Learned estimates of DFT results for materials that may not exist (not calculations).

Crystal	Theory	Remark	Formation energy E$_{f}$ [eV per atom]
a-Nb–Ge–S (84 at.% Nb, 3 at.% Ge and 13 at.% S)	ML-r2SCAN+rVV10	a learned potential made the glass	-0.22
a-Ge–Sb–Se–S (11 at.% Ge, 13 at.% Sb, 34 at.% Se and 42 at.% S)	ML-r2SCAN+rVV10	a learned potential made the glass	-0.13
amorphous Fe58Ge20B22	ML-DFT-r2SCAN	a learned potential made the glass	0.07
amorphous Al53Ca47 oxynitride with 45% N	ML-r2SCAN+rVV10	a learned potential made the glass	-2.31
amorphous S75Ca25 at 2.413 g/cm³	ML-r2SCAN+rVV10	a learned potential made the glass	-0.88
amorphous Zn63In23Bi14 oxide	ML-r2SCAN+rVV10	a learned potential made the glass	-1.57
amorphous Ta57Zr30Nb13 oxide	ML-r2SCAN+rVV10	a learned potential made the glass	-3.18
a-SiZrPO$_{x}$ (Si:Zr:P = 79:11:10)	ML-r2SCAN+rVV10	a learned potential made the glass	-2.96
amorphous silicon boron yttrium aluminum oxynitride (Si$_{0.74}$B$_{0.11}$Y$_{0.1}$Al$_{0.05}$O$_{1.247}$N$_{0.416}$)	ML-r2SCAN+rVV10	a learned potential made the glass	-2.48
amorphous aluminum calcium yttrium oxynitride (Al$_{0.74}$Ca$_{0.2}$Y$_{0.06}$O$_{1.018}$N$_{0.255}$)	ML-r2SCAN+rVV10	a learned potential made the glass	-2.88
a-Sr$_{0.47}$Al$_{0.32}$Hf$_{0.11}$Si$_{0.1}$O$_{x}$	ML-r2SCAN+rVV10	a learned potential made the glass	-3.32
a-Zn$_{0.46}$Ga$_{0.31}$Zr$_{0.18}$In$_{0.05}$O$_{x}$	ML-r2SCAN+rVV10	a learned potential made the glass	-2.17
a-Mg–As–Te (37 at.% Mg, 40 at.% As and 23 at.% Te)	ML-r2SCAN+rVV10	a learned potential made the glass	-0.51
a-Ga$_{0.44}$Zn$_{0.36}$Sn$_{0.2}$O$_{x}$	ML-r2SCAN+rVV10	a learned potential made the glass	-1.81
a-In$_{0.43}$Ga$_{0.33}$Hf$_{0.24}$O$_{x}$	ML-r2SCAN+rVV10	a learned potential made the glass	-2.36
a-Nb–Si–B–H (39 at.% Nb, 5 at.% Si, 47 at.% B and 9 at.% H, 2.497 g/cm3)	ML-r2SCAN+rVV10	a learned potential made the glass	-0.15